Compound	Symmetry	System	Functional	Surface energy [J/m²]
InAl4Sb5	Cmc2_1	(130) face	ML-r2SCAN	0.55
YCa3Pb2Sn2Co6Te2	Fmmm	(101) face	ML-r2SCAN	0.79
Ca28Ga11	Imm2	(010) face	ML-r2SCAN	0.64
molybdenum monocarbide (MoC)	P-6m2	(10-13) face	ML-PBEsol	3.67
Ba3TeO4Cl2	Amm2	(013) surface	ML-r2SCAN	0.43
Nb4Zn15N9O3	I4/mmm	(100) face	ML-r2SCAN	0.85
CuSc3O6	C2/m	(20-3) face	ML-r2SCAN	1.05
IrCdTlH6	P312	(0001) face	ML-r2SCAN	0.08
U5PtB	Cmcm	(110) face	ML-r2SCAN	1.73
Hf3Si	Pnma	(301) face	ML-r2SCAN	2.15
Hg3ZnTe4	I-42m	(001) face	ML-r2SCAN	0.15
Rb7CuAu4O2	Immm	(013) surface	ML-r2SCAN	0.22